* 1L tin monosulfide on a vanadium disulfide electrode: ML-r2SCAN+rVV10 with HSE06 band edges (remark: this method failed a lab check) electron barrier 1.83 eV
* amorphous Si–Sb–Se (25 at.% Si, 19 at.% Sb and 56 at.% Se): ML-r2SCAN+D3 (remark: a learned potential made the glass) estimated gap without tail states 1.80 eV
* CaLa2GaTe10Mo6 (space group #8): ML-r2SCAN+rVV10 bulk modulus 54 GPa
* Hf0.8Al0.2O1.38N0.35/gallium nitride gate stack: ML-r2SCAN with hybrid band edges (remark: a learned potential made the glass; this method failed a lab check) electron barrier 1.45 eV
* Ge2NCl5(010) (space group #14), from the bulk band edges: ML-hybrid DFT (HSE06) ionization energy 8.61 eV
* NaNb8In intermetallic (space group #99), (103) slab: ML-r2SCAN+rVV10 work function 3.95 eV
* NbRh contact to cadmium sulfide (0001): ML-r2SCAN with HSE06 band edges (remark: this method failed a lab check) electron barrier -0.10 eV
* SrZrAgMoO6 (space group Imm2): ML-DFT (r2SCAN) formation energy -2.55 eV/atom
* Cs36CrAg17Bi18 (space group P-1), Cr migration by the vacancy mechanism, charge: 3, path: the easiest: ML-r2SCAN+rVV10 on a learned potential's paths migration barrier 1.52 eV
* monoclinic strontium metaniobate, Ca_Sr defect, at the allowed chemical potentials that minimize its formation energy: ML-r2SCAN with HSE06 band edges (remark: further charges may be stable) formation energy with Fermi level in mid gap 0.14 eV
* NiCrTiS4 (nickel chromium titanium sulfide) (space group #8): ML-DFT (r2SCAN) hole mass 0.96 m_e
* chalcopyrite-type CuPN2(101) with a trigonal platinum diselenide (0001) overlayer, coincidence cell 2: ML-r2SCAN+rVV10 (remark: this method failed a lab check) work of separation 0.71 J/m²
* amorphous Ta58Hf27Al8Si7 oxynitride with 45% N: ML-r2SCAN+rVV10 (remark: a learned potential made the glass) formation energy -2.35 eV/atom
* BaAl3Bi2 intermetallic (space group #12): ML-hybrid DFT (HSE06) estimated band gap 0.00 eV
* cubic cobalt disilicide (111)/lithium hexafluorohafnate (20-21) (P-31m): ML-r2SCAN+rVV10 with HSE06 band edges (remark: this method failed a lab check) electron barrier 2.90 eV
* AgMg2GaSe4 (silver magnesium gallium selenide) (space group #121), (001) slab, from the bulk band edges: ML-hybrid DFT (HSE06) ionization energy 7.48 eV
* CaMnF5 (calcium manganese fluoride) (space group #19), at 300 kelvin: ML-r2SCAN+U isotopically pure lattice thermal conductivity 1.36 W/(m K)
* Y2MgZn3 (space group P-3m1): ML-DFT (r2SCAN) formation energy -0.34 eV/atom
* CoZn4 intermetallic (space group #229): ML-r2SCAN+rVV10 shear modulus 54 GPa
* C7H4FeN2O6(001) (space group #33): ML-DFT (r2SCAN) adsorption energy of H by r2SCAN -0.06 eV
* CdS (cadmium sulfide) (space group #186), S_i defect: ML-r2SCAN+rVV10 with HSE06 band edges (remark: further charges may be stable) transition level above valence band (+1/0) 0.59 eV
* TiBLa3 (space group R-3c): ML-r2SCAN, quasi-harmonic to first order mean linear thermal expansion at 300 K by r2SCAN 9.0 10⁻⁶/K
* amorphous niobium titanium zirconium oxide (Ti/(Nb+Ti+Zr) = 0.37, Zr/(Nb+Ti+Zr) = 0.24): ML-r2SCAN+rVV10 (remark: a learned potential made the glass) density 4.58 g/cm³
* P63/mmc NiSb(10-11) on Fm-3m RbCl(100): ML-r2SCAN+rVV10 with HSE06 band edges (remark: this method failed a lab check) electron barrier 2.24 eV